Estimated by a model fitted to DFT

When a Hf(0001) coating on PtCoO2(11−20) is calculated with surrogate r2SCAN+rVV10 (remark: this method has passed no lab check, and failed one on pairs that react), the ideal work of separation is 4.8 J/m2.

When a film of Sr2NBr(10-14) on cubic CuI(110) is calculated with surrogate r2SCAN+rVV10, the ideal work of separation is 0.8 J/m2.

When a film of V2C(110) on GaAsO4(01-12) is calculated with surrogate r2SCAN+rVV10 (remark: this method failed a lab check: work of separation), the ideal work of separation is 3.7 J/m2.

We ran surrogate r2SCAN+rVV10 on a film of Ag2F(01-11) on TiB2(10-12) and found that its ideal work of separation is 3.2 J/m2.

When P-3m1 TiSe2(0001) on Pnma LaGaO3(110) is calculated with surrogate r2SCAN+rVV10 (remark: this method failed a lab check: work of separation), the ideal work of separation is 0.3 J/m2.

When Pmmn Cu3Al(001) on Fm-3m La(100) is calculated with surrogate r2SCAN+rVV10, the ideal work of separation is 2.4 J/m2.

When a film of BaWO4(001) on KH(100) is calculated with surrogate r2SCAN+rVV10, the ideal work of separation is 0.4 J/m2.

When I-42d CuGaS2(101) on I-42d ZnGeP2(101) is calculated with surrogate r2SCAN+rVV10, the ideal work of separation is 1 J/m2.